Neural-network predictions for real and hypothetical materials (not calculations).

Calculations on $\mathrm{Zr_{Y}}$ in cubic Y$_2$Ge$_2$O$_7$ [Fd-3m, cubic] with ML-hybrid DFT (HSE06) (remark: further charges may be stable) yield a (0/−1) thermodynamic transition level above the valence band edge of 5.07 eV.
Calculations on PbZr$_{0.75}$Ti$_{0.25}$O$_3$/LaLuO$_3$ on SrZr$_{0.25}$Hf$_{0.75}$O$_3$(001) with an ML model of a dielectric-dependent hybrid + SOC (remark: this method failed a lab check) yield a barrier height for electrons going from PbZr$_{0.75}$Ti$_{0.25}$O$_3$ to LaLuO$_3$ of 3.06 eV.
Calculations on rhombohedral Al$_7$Ga$_6$Sb$_{13}$ [R3, rhombohedral] with ML-r2SCAN+rVV10 yield a formation energy per atom of -0.21 eV/atom.
With ML-hybrid DFT (HSE06), we obtain for triclinic YLu$_2$Cs$_6$Se$_4$F$_{23}$ [P-1, triclinic] an estimated bandgap energy of 3.58 eV.
Calculations on the interface between LaNi$_3$ and BeTe(001) with ML-DFT (r2SCAN) yield an interfacial energy σ of -0.82 J/m2.
With ML-r2SCAN+rVV10 with HSE06 band edges, we obtain for BaSrTi$_2$O$_6$(100) [perovskite (110)] on SiC(110) (F-43m) a barrier height for holes going from BaSrTi$_2$O$_6$ to SiC of -2.22 eV.
With ML-r2SCAN+rVV10, we obtain for Pmc21 AlInN2(100) [wurtzite (11-20)] on Fm-3m Cs2ZrCl6(110) (remark: this method failed a lab check) a W$_{sep}$ of 0.34 J/m2.
Calculations on In$_{0.5625}$Ga$_{0.4375}$As/In$_{0.3125}$Al$_{0.6875}$As$_{0.8125}$Sb$_{0.1875}$ on GaAs(110) with ML-HSE06 + SOC (remark: this method failed a lab check) yield a barrier height for holes going from In$_{0.5625}$Ga$_{0.4375}$As to In$_{0.3125}$Al$_{0.6875}$As$_{0.8125}$Sb$_{0.1875}$ of 0.08 eV.
With ML-DFT (r2SCAN), we obtain for a-HfO$_2$ with a Ti$_3$Nb metal gate (remark: a learned potential made the glass) a W$_{sep}$ (unrelaxed) of 4.01 J/m2.
Calculations on Pt7Cu on Si(111) with ML-r2SCAN with HSE06 band edges (remark: this method failed a lab check) yield an electron injection barrier of 0.66 eV.
Calculations on monoclinic HoMnZnF$_7$ [C2/c, monoclinic] with ML-r2SCAN+U yield a modulus of rigidity (G) of 33.9 GPa.
Calculations on orthorhombic AuNb$_3$ [Cmmm, orthorhombic] with ML-DFT (r2SCAN) yield an electron-phonon resistivity at 300 K of 22.2 uOhm cm.